ML estimates for known or invented materials.

[ML-r²SCAN] rhombohedral La6CoRh2Pt intermetallic (R3): predicted bandgap = 0.00 eV
[ML-r²SCAN] monoclinic Zn3Ga6Ge3As4P8 (C2): electron effective mass = 0.33 m0
[ML-r2SCAN and r2SCAN+rVV10] SrAgPaS4 (I41/amd): static dielectric constant ε_0 = 21.1
[ML-r²SCAN] monoclinic Sr6Zn3Pd3Pt2 intermetallic (P2/m): room-temperature resistivity = 25.2 μΩ-cm
[ML-r2SCAN+rVV10 with HSE06 band edges] Cd(0001) on HfGeO4(112) (scheelite structure): n-type Schottky barrier = 2.77 eV
[ML-r2SCAN+rVV10] CoAl(110) on V-ended VB2(0001) (aluminium diboride structure) (remark: this method failed a lab check): interface separation energy = 4.97 J m-2
[ML-r2SCAN with hybrid band edges] a-Sr0.7Si0.3O1.3/Ge7Sn interface (remark: a learned potential made the glass; this method failed a lab check): conduction band offset (CBO, Sr0.7Si0.3O1.3 minus Ge7Sn) = 3.02 eV
[ML-r2SCAN with HSE06 band edges] Ir2Si on ZnO(10-10) (remark: this method failed a lab check): n-type Schottky barrier = -0.12 eV
[ML-r2SCAN+D3] amorphous Te0.87Ge0.13 (remark: a learned potential made the glass): predicted electronic band gap ignoring tail states = 0.90 eV
[ML-RPBE] rhombohedral Er3V2Ru7 intermetallic (R-3m), (0001) face: energy of hydrogen adsorption with the revised Perdew–Burke–Ernzerhof (RPBE) functional = -0.58 eV
[ML-r2SCAN+rVV10] cubic ordered Zn0.125Cd0.875Se (F-43m), neutral Cd monovacancy, Cd-rich: formation energy E_f = 3.64 eV
[ML-RPBE] orthorhombic magnesium aluminum antimonide (Mg5Al2Sb6) (Pbam), (120) face: ΔE_OH* (RPBE) = -1.21 eV
[ML-HSE] tetragonal Ge(H3PO4)2(H2PO4)2 (P4/nbm): predicted bandgap = 7.07 eV
[ML-r2SCAN+rVV10 with HSE06 band edges] cobalt monosilicide (100) on a Ba3GaN3(0001) (P6_3/m) substrate (remark: this method failed a lab check): n-type Schottky barrier = -0.37 eV
[ML-r2SCAN with HSE06 band edges] La2Sn5/AlGaN2(0001) interface (remark: this method failed a lab check): n-type Schottky barrier = 1.51 eV
[ML-r2SCAN+rVV10 with HSE06 band edges] sodium(110) on a lanthanum niobate (010) substrate (remark: this method failed a lab check): n-type Schottky barrier = 0.31 eV